Rough figures, taken from calculations and perturbed at random.

Applied to amorphous Sn0.9Mg0.1O1.9 on GaN (remark: a learned potential made the glass; this method failed a lab check: barrier for electrons), approximate r²SCAN with hybrid band edges gives the conduction band discontinuity (barrier for electrons) as about -0.96 eV.
With exchange and correlation described by approximate r²SCAN with HSE06 band edges, the electron barrier height for Sn on O-terminated diamond(110) (remark: this method failed its lab check) is 3.9 eV.
Method: approximate r²SCAN with HSE06 band edges; property: electron barrier height; structure: PtSi on Si(111), with segregated Ge (remark: this method failed its lab check); value: about 0.8 eV.
For Ir(110)/Sr3BiN(110) (remark: this method failed a lab check: a barrier's change between two metals on one substrate), we find the approximate r²SCAN+rVV10 with HSE06 band edges electron barrier height to be 0.44 eV.
The electron barrier height obtained with approximate r²SCAN with HSE06 band edges for Tl on AlGaSb2(001) (remark: this method failed a lab check: a barrier's change between two contacts on one III–V crystal; this method failed a lab check: a barrier's change between two nitrides or other such compounds on Si or Ge) is 0.83 eV.
The approximate r²SCAN with HSE06 band edges functional places the electron barrier height for Ho on InAs(001) (remark: this method failed a lab check: a barrier's change between two contacts on one III–V crystal; this method failed a lab check: a barrier's change between two nitrides or other such compounds on Si or Ge; 4f levels left out) at -0.6 eV.
Based on approximate r²SCAN with HSE06 band edges, the electron barrier height for RhTe2 on GaN(000-1) (remark: this method failed its lab check) is estimated at 2.52 eV.
Q: What is the approximate r²SCAN+rVV10 with HSE06 band edges electron barrier height for SrHg(100)/InP(100) (remark: this method failed a lab check: a barrier's change between two metals on one substrate)? A: about 0.1 eV.
What does approximate r²SCAN with HSE06 band edges give for the electron barrier height of Hf2Si on Si(001), with Pt segregated at the interface (remark: this method failed its lab check)? about 0.76 eV.
Note that the approximate r²SCAN with HSE06 band edges electron barrier height for Er5Ga3 on Ge(001) (remark: this method failed its lab check; 4f levels left out) is -0.05 eV.
If you need the electron barrier height for NiSi2(111)/Ba2MgWO6(111) (remark: this method failed a lab check: a barrier's change between two metals on one substrate), approximate r²SCAN+rVV10 with HSE06 band edges gives 0.36 eV.
